{"formula": "thallium iron oxide (Tl4Fe2O5)", "sg": "P2_1/c", "case": "(100) facet", "xc": "ML-r2SCAN+U", "estimated surface electronic gap [eV]": 1.86}
{"formula": "intermetallic Mg14InNi3Ag2", "sg": "P4/mmm", "xc": "ML-DFT-LDA", "calculated density [g/cm³]": 3.86}
{"formula": "Cs3Ga(PO4)2", "sg": "P-1", "xc": "ML-r2SCAN shifted to the HSE06 gap", "Vd": 68}
{"formula": "copper zirconium vanadium sulfide (CuZrVS4)", "sg": "P6_3/mmc", "xc": "ML-r²SCAN", "spectral reflectance R(λ) at 450 nm [%]": 30.9}